ML-r²SCAN+U predicts that rhombohedral Sr₃FeRhO₆ (space group R3̄c) has an elastic constant (C33) of 286 GPa.
ML-r2SCAN gives cubic NiTe₃ (space group Fm3̄m) a spin polarisation at Fermi level of 7 %.
ML-r²SCAN+rVV10 predicts that Pnma LaAsTe(001) on I41/amd Mo2N(001) has a shortest distance across of 2.61 Å.
ML-r²SCAN+U predicts that tetragonal Sr₃TiIrSe₇ (space group I4mm) has a lead of parallel spins over the best other order of -4 meV per magnetic atom.
ML-r2SCAN gives monoclinic AgZnN₄ (space group P2₁/c) a universal anisotropy index of 2.32.
ML-r2SCAN gives tetragonal Sr₆AgAu (space group I4/mmm) a states at the Fermi level of 0.92 per eV per atom.
ML-r2SCAN predicts that a neutral vacancy on the Ti sublattice in rhombohedral NaZnTi(PO₄)₃ (space group R3c) (Ti-rich) has a change of net moment of 0.37 μB.
ML-r²SCAN+rVV10 with HSE06 band edges predicts that Ba₂In₂O₅(100) deposited on AgCl(110) has a conduction offset (film less substrate) of 0.73 eV.
ML-r2SCAN gives Nb2Ni2Ag (space group P4/mbm) a resistivity times mean free path of 13.5 ×10⁻¹⁶ Ω m².
ML-r2SCAN predicts that monoclinic CaDyZnCdPd₂ (space group P2₁/m) has a bulk over shear modulus of 3.43.
ML-r2SCAN gives tetragonal IrAu₃Zn₄ (space group P4/mmm) a cohesive energy of 3.12 eV/atom.
ML-r2SCAN predicts that Al6Ga10Co6Sn (space group Immm) has a Poisson ratio of 0.278.